Estimates, from a fitted model

For each compound: ML-estimated fundamental band gap [electron volts]; ML-estimated polycrystalline bulk modulus [GPa]; ML-estimated electronic dielectric constant
Sc₃Zn₆SbTe₃Se₆, 1.1 46 8.5
Gd₂Mo₀.₉₈Re₀.₀₂O₆, 3.2 120 4.59
Sr₂CoGe₁.₉Te₀.₁O₇, 3.2 90 2.97
Ba3Eu2(PS4)4, 2.4 33 4.75
Cs2InBr5, 3.7 11 3.00
IrO(SeO₄), 1.7 55 5.2
Te₅AgGa₃, 1.2 37 9.2
RbCe₃O₅, 3.0 80 3.84